Estimates, from a fitted model

Ta₃ZrB₈ (ML-estimated modulus of rigidity: 210 GPa)